All results below come from a machine-learned surrogate that estimates what the named method would give; none is a calculation or measurement. Some random noise has been added.

The predicted segregation energy (best interface site versus semiconductor bulk, negative values favour pile-up) for a single germanium atom replacing Si at an interface site in the Ti2AlN/Si(100) stack (remark: an idealized interface), using surrogate DFT-r2SCAN, is about -0.3 eV.
For an interstitial sulfur atom at the boundary between Si(100) and a film of a-Sc0.9Hf0.1O1.55 (remark: an idealized interface; a learned potential made the glass), the surrogate DFT-r2SCAN bulk-to-interface segregation energy is about -2.0 eV.
The predicted cumulative binding energy for a single AlS3V defect in Si (silicon) (remark: all defects neutral), using surrogate DFT-HSE06, is 9.3 eV.
Question: For O-site H paired with O-site Te in α-SnO, what is the binding energy (positive if they attract) (between neutral defects) in surrogate DFT-HSE06? Answer: 0.5 eV.
What does surrogate DFT-r2SCAN give for the dopant segregation energy (best interface site relative to the semiconductor interior, negative if the interface is preferred) of a single chlorine interstitial at the Os/Si(111) interface (remark: an idealized interface)? -2.97 eV.
The surrogate DFT-HSE06 prediction for the binding energy of the complex for neutral defects (> 0 is attractive) of the Br-N pair (Br_Ge–N_Ge) in diamond-cubic germanium (Fd-3m, no. 227) is 2.42 eV.
Note that the surrogate DFT-HSE06 complex binding energy (positive if bound) for neutral defects for the O–Zr complex (O_Si–Zr_i) in zinc-blende Si0.5Ge0.5 (chemically ordered alloy) is 2.8 eV.
The surrogate DFT-r2SCAN result for the bulk-to-interface segregation energy of Re on SiGe(110) with an interstitial tungsten atom at the interface (remark: an idealized interface) is -3.1 eV.
For reference, the surrogate DFT-r2SCAN segregation energy for an extra copper atom between lattice sites at the boundary between SiGe(100) and a film of Yb3Ge5 (remark: an idealized interface) is -2.29 eV.
Applied to Cd on Ge's site next to Mg on Ge's site in diamond-cubic Ge (Fd-3m), surrogate DFT-HSE06 gives the binding energy (positive if they attract) (between neutral defects) as 0.9 eV.
The value we adopt for the surrogate r²SCAN+rVV10 relaxed separation energy per unit area of the Tl(0001)/lithium niobate-type LiTaO3(10-10) junction incorporating chlorine impurities at 1.2e15 cm⁻² (remark: this method failed a lab check: a work of adhesion's change between two substrates) is about 0.49 J/m^2.
Surrogate DFT-HSE06 puts the binding energy for neutral pair from neutral constituents (positive means attraction) for a defect pair of substitutional Pd on the Si site and interstitial C (Pd_{Si}–C_{i}) in zinc blende SiGe (ordered alloy) at 1.74 eV.
For a single nitrogen interstitial sitting between the YGe (CrB type) film and the SiGe(110) surface (remark: an idealized interface), the surrogate DFT-r2SCAN segregation energy (best interface site versus semiconductor bulk, negative values favour pile-up) is about -2.8 eV.
Q: What is the surrogate DFT-HSE06 complex binding energy (neutral defects, positive = bound) for Cu at the Si position next to Nb at the Ge position in zinc-blende Si0.5Ge0.5 (chemically ordered alloy)? A: about 1.7 eV.
With the surrogate DFT-r2SCAN functional, the interface segregation energy (referenced to the dopant inside the semiconductor, negative if the best interface site attracts it) for zinc substituting for Ge located at the Ge(111)/Ni3Ge boundary (remark: an idealized interface) works out to -0.2 eV.
Using surrogate DFT-HSE06, we find that the association energy (neutral defects, positive if bound) for Ge-site In complexed with a Si monovacancy in zinc-blende SiGe (chemically ordered alloy) is about 2.2 eV.
For the Cd-Hf pair (Cd_B–Hfᵢ) in zinc-blende boron nitride, the surrogate DFT-HSE06 pair binding energy (> 0 is attractive) for neutral pair from neutral constituents is about 4.2 eV.
